Surrogate-model predictions

the SrAg5 (0001) (P6/mmm)/InGaN2 (010) (Pmc21) [wurtzite (10-10)] interface was studied in ML-estimated r²SCAN+rVV10 (remark: this method failed a lab check: work of separation), where its separation work equals 1.98 J m-2.

the ErAs (100) (Fm-3m)/LaLuO3 (001) (Pnma) interface was studied in ML-estimated r²SCAN+rVV10 (remark: this method failed a lab check: work of separation), where its separation work equals 1.17 J m-2.

Ce (001)/tugarinovite-type MoO2 (−101) was studied in ML-estimated r²SCAN+rVV10 (remark: this method has passed no lab check, and failed one on pairs that react), where its ideal work of separation (W_sep) equals 3.57 J m-2.

Within ML-estimated r²SCAN+rVV10, P63/mcm Ti5Si3(10-11) on P63mc MgTe(11-20) (remark: this method failed a lab check: work of separation) is found to have a separation work of 1.39 J m-2.